Surrogate-model predictions

Formula, Method, Remark, Interfacial work of separation [J m⁻²]
hexagonal Nb2GaC(0001)/rhombohedral AgScO2(0001) stack, surrogate r2SCAN+rVV10, this method failed a lab check: work of separation, 2.35
cubic Fe(100)/cubic BaNbO3(100) stack, surrogate r2SCAN+rVV10, -, 3.8